{"compound": "Mo₄Sr₉Ba₃As₄N₁₂", "space_group": "P2₁/c, no. 14", "method": "ML-DFT-HSE06", "electronic contribution to the dielectric constant": 6.0}
{"compound": "amorphous SiO2/HfO2 with an oxide layer of 75% Yb and 25% Ge", "method": "ML-DFT-r2SCAN", "remark": "a learned potential made the glass; this method failed a lab check; the HfO2 is largely crystalline", "ΔV_T [V]": -0.21}
{"compound": "SiO₂(100) [P4₁2₁2] on an ε-ZnO₂H₂(001) substrate", "method": "ML-r²SCAN+rVV10", "remark": "this method failed a lab check", "work of separation [J/m²]": 2.7}
{"compound": "fcc Ag(111) on a trirutile Bi₂MgO₆(101) substrate", "method": "ML-r²SCAN+rVV10", "remark": "this method failed a lab check", "work of separation [J/m²]": 2.0}